Surrogate-model predictions

{"formula": "AuCu3-type TmIn₃(110) with a tetragonal Ta₂B(101) overlayer", "xc": "ML-estimated r2SCAN+rVV10", "work per unit area to separate the interface into two free surfaces [J m⁻²]": 3.1}
{"formula": "NiAl(110)/WO₂(100)", "xc": "ML-estimated r2SCAN+rVV10", "remark": "this method has passed no lab check, and failed one on pairs that react", "reversible work per unit area to separate the interface into two free surfaces [J m⁻²]": 1.7}
{"formula": "tetragonal CuGaS₂(110) with an orthorhombic Pd₃S(110) overlayer", "xc": "ML-estimated r2SCAN+rVV10", "remark": "this method failed a lab check: work of separation", "work per unit area to separate the interface into two free surfaces [J m⁻²]": 1.4}
{"formula": "Fm-3m NbN(100) on Cmcm SrSn(111)", "xc": "ML-estimated r2SCAN+rVV10", "work per unit area to separate the interface into two free surfaces [J m⁻²]": 1}
{"formula": "olivine-type Ca₂GeO₄(100) with a fluorite-type NiSi₂(111) overlayer", "xc": "ML-estimated r2SCAN+rVV10", "remark": "this method failed a lab check: work of separation", "work per unit area to separate the interface into two free surfaces [J m⁻²]": 0.7}
{"formula": "Cmcm NbB(111) on P21/m PbTi3O7(100)", "xc": "ML-estimated r2SCAN+rVV10", "remark": "this method failed a lab check: work of separation", "work per unit area to separate the interface into two free surfaces [J m⁻²]": 1.7}
{"formula": "hexagonal Tm(10-10) with a cubic TiW(111) [bcc (111)] overlayer", "xc": "ML-estimated r2SCAN+rVV10", "work per unit area to separate the interface into two free surfaces [J m⁻²]": 3.6}
{"formula": "P6/mmm SrPd5(10-10) on Pm-3m FeNi3(100)", "xc": "ML-estimated r2SCAN+rVV10", "work per unit area to separate the interface into two free surfaces [J m⁻²]": 3.7}